Estimates from a network trained on simulations for materials that may not exist (not calculations)

When tetragonal Pt2VAu (P4/mmm, #123) is calculated with ML-r²SCAN, the max. plasma freq. is 5.3 eV.